# A fitted model's guesses (not calculations)

| Crystal | Symmetry | Case | Theory | Remark | Transition level above valence band (+1/0) [eV] |
|---|---|---|---|---|---|
| SrBi2Sb4O10 | No. 14 | Sr antisite on the Bi site | ML-hybrid DFT (HSE06) | further charges may be stable | 0.53 |
| ZnGa4As4S | No. 160 | Ti substituting for Ga | ML-r²SCAN with HSE06 band edges | further charges may be stable | 0.53 |
| CdZnSe2 | Pna21 | Se on Zn's site | ML-hybrid DFT (HSE06) | further charges may be stable | 0.52 |
| Sr2BN2F | No. 62 | P substituting for B | ML-r²SCAN with HSE06 band edges | further charges may be stable | 0.95 |